{"compound": "La2Zr2In4Ga3Ag4", "space_group": "P-4m2", "method": "ML-r2SCAN", "E_form [eV atom⁻¹]": -0.42}
{"compound": "orthorhombic TmZn2RuRh", "space_group": "Pmmm", "method": "ML-r2SCAN", "plasma energy ħω_p [eV]": 3.89}